According to ML-r2SCAN, Ra2YbBiO6 in Fm-3m (at 300 K) has a 50% thermal conductivity accumulation frequency of 68.1 cm^-1.

At the ML-r2SCAN level, BCoO₄Y in Pnma (absolute temperature 300 K) shows a 50% thermal conductivity accumulation frequency of 67.4 cm^-1.

According to ML-r2SCAN+rVV10, CuMnSCl in P21/c (at 300 K) has a 50% thermal conductivity accumulation frequency of 30.4 cm^-1.

At the ML-r2SCAN level, ordered In₁.₇₅Ga₀.₂₅Se₃ in Cm (absolute temperature 300 K) shows a 50% thermal conductivity accumulation frequency of 21.6 cm^-1.

According to ML-r2SCAN, GeMg₂N₄Zr in P3̄ (absolute temperature 300 K) has a 50% thermal conductivity accumulation frequency of 78.9 cm^-1.

At the ML-r2SCAN level, AgAlS₄Zn₂ in I4̄2m (absolute temperature 300 K) shows a 50% thermal conductivity accumulation frequency of 32.5 cm^-1.

At the ML-r2SCAN level, Cu₂GeS₂Se₂Zn in C2 (absolute temperature 300 K) shows a 50% thermal conductivity accumulation frequency of 34.0 cm^-1.

According to ML-r2SCAN+rVV10, GeS₈W₃ in P6̄m2 (absolute temperature 300 K) has a 50% thermal conductivity accumulation frequency of 91 cm^-1.

According to ML-r2SCAN, Cu₃O₃Sr in Amm2 (absolute temperature 300 K) has a 50% thermal conductivity accumulation frequency of 54.2 cm^-1.

At the ML-r2SCAN+U+rVV10 level, Al₂Br₈Os in Pnnm (absolute temperature 300 K) shows a 50% thermal conductivity accumulation frequency of 22.5 cm^-1.

According to ML-r2SCAN, Cs4MnF6 in R-3c (at 300 K) has a 50% thermal conductivity accumulation frequency of 27.7 cm^-1.

At the ML-r2SCAN level, CrMg₂O₈V₃ in Pc (absolute temperature 300 K) shows a 50% thermal conductivity accumulation frequency of 86.2 cm^-1.

According to ML-r2SCAN+rVV10, SbScSe₃ in Pnma (absolute temperature 300 K) has a 50% thermal conductivity accumulation frequency of 39.2 cm^-1.

At the ML-r2SCAN+U level, AuF₆Rh in R3̄ (absolute temperature 300 K) shows a 50% thermal conductivity accumulation frequency of 48.6 cm^-1.

At the ML-r2SCAN+rVV10 level, AcCa₄Te₈Tl₅ in P2₁/c (absolute temperature 300 K) shows a 50% thermal conductivity accumulation frequency of 22.1 cm^-1.

At the ML-r2SCAN level, Cs₃O₈ScV₂ in P3̄m1 (absolute temperature 300 K) shows a 50% thermal conductivity accumulation frequency of 66.2 cm^-1.